Estimated by a model fitted to DFT

[ML-estimated HSE06] α-quartz SiO2, interstitial Be atom and one As atom in place of a host O atom side by side: binding energy of the neutral pair = 2.56 eV
[ML-predicted HSE06] monoclinic ZrO2 (P21/c), K at a site normally held by Zr next to the Mg_Zr substitutional defect: complex binding energy, K_Zr(-1) + Mg_Zr(0) → K_Zr–Mg_Zr(-1) = 1.64 eV